| formula | functional | remark | electron injection barrier [eV] |
|---|---|---|---|
| Rh (111)/GaF3 (0001) interface | ML-r²SCAN+rVV10 with HSE06 band edges | this method failed a lab check | 2.53 |
| NiAl (111)/MnTe (10-12) interface | ML-r²SCAN+rVV10 with HSE06 band edges | this method failed a lab check | 0.70 |
| P63/mcm Hf5Ge3(10-10) on Fm-3m CdF2(110) | ML-r²SCAN+rVV10 with HSE06 band edges | this method failed a lab check | 0.01 |
| MoSi2 (110)/BaMg2Sb2 (0001) interface | ML-r²SCAN+rVV10 with HSE06 band edges | this method failed a lab check | 0.39 |
| WB2 (0001)/hexagonal BN (0001) interface | ML-r²SCAN+rVV10 with HSE06 band edges | this method failed a lab check | 2.49 |
| P42/mnm MoO2(100) on Fm-3m Cs2SnCl6(111) | ML-r²SCAN+rVV10 with HSE06 band edges | this method failed a lab check | 2.18 |
| C2/m NbAs2(001) on P63mc BeO(0001)A | ML-r²SCAN+rVV10 with HSE06 band edges | this method failed a lab check | 4.58 |
| Ti3Al (10-10)/YNiBi (110) interface | ML-r²SCAN+rVV10 with HSE06 band edges | this method failed a lab check | 0.19 |
| I4/mmm In(110) on P-1 Te3SeO8(001) | ML-r²SCAN+rVV10 with HSE06 band edges | this method failed a lab check | 0.84 |
| Pt (100)/CaF2 (110) interface, lattice match 2 | ML-r²SCAN+rVV10 with HSE06 band edges | this method failed a lab check | 4.76 |
| AuZn (100)/SrSe (100) interface | ML-r²SCAN+rVV10 with HSE06 band edges | this method failed a lab check | 0.90 |
| Fm-3m YSb(100) on P42/nmc Zn3P2(001) | ML-r²SCAN+rVV10 with HSE06 band edges | this method failed a lab check | 1.04 |